Estimated by a model fitted to DFT

Calculations on Nb<sub>5</sub>Se<sub>4</sub>(100)/Ni<sub>3</sub>Si(110) with estimated r²SCAN+rVV10 yield an ideal work of separation (W<sub>sep</sub>) of 2.35 J/m^2.
Calculations on Cu(111) on VC(001) (rock salt structure) with estimated r²SCAN+rVV10 (remark: this method has passed no lab check, and failed one on pairs that react) yield a separation work of 2.45 J/m^2.
With estimated r²SCAN+rVV10, we obtain for TiIr<sub>3</sub>(110)/BaO(100) (remark: this method failed a lab check: work of separation) an ideal work of separation (W<sub>sep</sub>) of 1.35 J/m^2.
Calculations on ZrGe(001)/SrMg(110) with estimated r²SCAN+rVV10 yield an ideal work of separation (W<sub>sep</sub>) of 1.57 J/m^2.
With estimated r²SCAN+rVV10, we obtain for ThSe(100)/MoSi<sub>2</sub>(101) an ideal work of separation (W<sub>sep</sub>) of 2.43 J/m^2.
With estimated r²SCAN+rVV10, we obtain for Pmn21 Cu2CdSiSe4(110) on P-3m1 SrZn2As2(10-11) an ideal work of separation (W<sub>sep</sub>) of 0.45 J/m^2.
Calculations on R-3m Bi2Te3(0001) on Fm-3m NdN(100) with estimated r²SCAN+rVV10 yield an ideal work of separation (W<sub>sep</sub>) of 0.67 J/m^2.
Calculations on WC(11-20)/SrZnO<sub>2</sub>(100) with estimated r²SCAN+rVV10 (remark: this method failed a lab check: work of separation) yield an ideal work of separation (W<sub>sep</sub>) of 1.41 J/m^2.
Calculations on ScGe<sub>2</sub>(010)/CaSe(100) with estimated r²SCAN+rVV10 (remark: this method failed a lab check: work of separation) yield an ideal work of separation (W<sub>sep</sub>) of 0.72 J/m^2.
With estimated r²SCAN+rVV10, we obtain for Fd-3m LiGa(110) on I4/mcm CuAl2(110) an ideal work of separation (W<sub>sep</sub>) of 1.56 J/m^2.
With estimated r²SCAN+rVV10, we obtain for NbSi<sub>2</sub>(0001)/PdCoO<sub>2</sub>(0001) an ideal work of separation (W<sub>sep</sub>) of 5.64 J/m^2.
With estimated r²SCAN+rVV10, we obtain for Cr<sub>2</sub>AlC(0001)/Cu<sub>3</sub>Sn(100) an ideal work of separation (W<sub>sep</sub>) of 4.2 J/m^2.
With estimated r²SCAN+rVV10, we obtain for the C(001) (diamond type)/Ga(010) interface (remark: this method failed its lab check) a separation work of 2.34 J/m^2.
Calculations on SiSe<sub>2</sub>(110)/BaB<sub>2</sub>Se<sub>6</sub>(001) with estimated r²SCAN+rVV10 yield an ideal work of separation (W<sub>sep</sub>) of 0.17 J/m^2.
With estimated r²SCAN+rVV10, we obtain for Ni<sub>3</sub>Si(100)/NiSi(011) an ideal work of separation (W<sub>sep</sub>) of 4.18 J/m^2.
With estimated r²SCAN+rVV10, we obtain for Im-3m V(100) on P4/mbm Ta3B2(110) an ideal work of separation (W<sub>sep</sub>) of 5.32 J/m^2.
With estimated r²SCAN+rVV10, we obtain for ZnSiN<sub>2</sub>(010)/HfO<sub>2</sub>(001) [Pbca] an ideal work of separation (W<sub>sep</sub>) of 3.39 J/m^2.
With estimated r²SCAN+rVV10, we obtain for Mo<sub>2</sub>N(100)/LiPd(10-10) an ideal work of separation (W<sub>sep</sub>) of 3.02 J/m^2.
With estimated r²SCAN+rVV10, we obtain for ThIr<sub>5</sub>(0001)/trigonal La<sub>2</sub>O<sub>3</sub>(0001) (remark: this method failed a lab check: work of separation) an ideal work of separation (W<sub>sep</sub>) of 1.47 J/m^2.
With estimated r²SCAN+rVV10, we obtain for Ga<sub>3</sub>PO<sub>7</sub>(11-20)/CaO(100) an ideal work of separation (W<sub>sep</sub>) of 1.6 J/m^2.
With estimated r²SCAN+rVV10, we obtain for Nb<sub>3</sub>B<sub>4</sub>(001)/Al(100) an ideal work of separation (W<sub>sep</sub>) of 3.52 J/m^2.
Calculations on WN(0001)/SiO<sub>2</sub>(101) [P4<sub>1</sub>2<sub>1</sub>2] with estimated r²SCAN+rVV10 (remark: this method failed a lab check: work of separation) yield an ideal work of separation (W<sub>sep</sub>) of 2.79 J/m^2.
Calculations on AlB2-type YSi<sub>2</sub>(11-20)/CaGeN<sub>2</sub>(110) with estimated r²SCAN+rVV10 (remark: this method failed a lab check: work of separation) yield an ideal work of separation (W<sub>sep</sub>) of 1.65 J/m^2.
Calculations on Fm-3m Pt(111) on P63/mmc Pt2B(0001) with estimated r²SCAN+rVV10 yield an ideal work of separation (W<sub>sep</sub>) of 3.86 J/m^2.